Machine-learned estimates follow: all values approximate what the named method would give, and none is a calculation or measurement. Some random noise has been added.

Surrogate r2SCAN+rVV10 puts the separation energy per unit area (after relaxation, impurity kept on the side that minimizes the energy) for Au(001) deposited over 0.56 ML of B on In2O3(110) (bixbyite type) (remark: this method failed a lab check: a work of adhesion's change between two substrates) at 1.49 J m⁻².
For Au(111) bonded to fluorite-type NiSi2(110) with a sheet density of 3.7e14 F atoms per cm² in between (remark: this method has passed no lab check, and failed one on pairs that react), the relaxed separation energy per unit area expected from surrogate r2SCAN+rVV10 is 1.1 J m⁻².
The surrogate r2SCAN+rVV10 result for the work of separation of a layer of Pd(111) on a substrate of anti-CdI2-type Ta2C(01-12) with 1.2e15 atoms/cm² of F sandwiched between them (remark: this method has passed no lab check, and failed one on pairs that react) is about 0.29 J m⁻².
Within the surrogate r2SCAN+rVV10 approximation, the relaxed work of adhesion for Pd(111) deposited over B impurities at 9.0e14 cm⁻² on Hf-terminated orthorhombic perovskite-type SrHfO3(101) (remark: this method failed a lab check: a work of adhesion's change between two substrates) takes the value about 1.37 J m⁻².
Next is a film of Ga(010) on fluorite-type NiSi2(110) with an amount of Si equivalent to 1 ML at the interface (remark: not checked against measurements), where surrogate r2SCAN meta-GGA puts the relaxed work of separation (cost per unit area of detaching the film, with the impurity on the more favourable face) at 1.5 J m⁻².
For the relaxed work of separation (cost per unit area of detaching the film, with the impurity on the more favourable face) of Pt-terminated delafossite-type PtCoO2(0001) covered first with 3/4 ML of H and then with Ir(111) (remark: this method has passed no lab check, and failed one on pairs that react), surrogate r2SCAN+rVV10 yields 3.10 J m⁻².
For the relaxed work of separation (cost per unit area of detaching the film, with the impurity on the more favourable face) for a film of Au(111) on zircon-type YVO4(100) with 13.5 atoms/nm² of S at the interface (remark: this method failed a lab check: a work of adhesion's change between two substrates), the surrogate r2SCAN+rVV10 value is about 0.4 J m⁻².
Within surrogate r2SCAN+rVV10, the relaxed interfacial work of separation for the Mo(110)/orthorhombic perovskite-type LaScO3(001) boundary decorated with a sheet density of 1.1e15 H atoms per cm² (remark: this method failed a lab check: a work of adhesion's change between two substrates) comes to about 1.2 J m⁻².
Property: relaxed work of separation (cost per unit area of detaching the film, with the impurity on the more favourable face); system: the Cu(111)/ZrO2-terminated cubic perovskite-type BaZrO3(001) junction incorporating F at 10.4 atoms per nm² (remark: this method failed a lab check: a work of adhesion's change between two substrates); surrogate r2SCAN+rVV10 value: about 1.2 J m⁻².
Question: For NiAl(110) bonded to N-terminated TaN(11-21) (ε-TaN type) with an amount of Zr equivalent to 0.42 ML in between (remark: not checked against measurements), what is the interfacial work of separation (both surfaces relaxed, impurity retained by the one that binds it more strongly) in surrogate r2SCAN meta-GGA? Answer: about 1.8 J m⁻².
Method: surrogate r2SCAN+rVV10; property: work of adhesion (energy per area to part the interface into relaxed surfaces, leaving the impurity where the energy is lower); structure: an interface holding 2.3e14 H atoms per square centimetre between Cu(001) and MnP-type NiSi(011) (remark: this method has passed no lab check, and failed one on pairs that react); value: about 2.7 J m⁻².
Here the relaxed interfacial work of separation for Ta(110) on rock salt-type NaCl(001) with O at a dose of 1.1e15 cm^-2 trapped beneath the film (remark: not checked against measurements) is given by surrogate r2SCAN meta-GGA as about 0.0 J m⁻².
For a system consisting of a layer of Pt3Sn(111) on a substrate of V-terminated aluminium diboride-type VB2(0001) with Cr impurities at 3.0e14 cm⁻² sandwiched between them (remark: this method has passed no lab check, and failed one on pairs that react), the surrogate r2SCAN+rVV10 separation energy per unit area (after relaxation, impurity kept on the side that minimizes the energy) is 4.81 J m⁻².
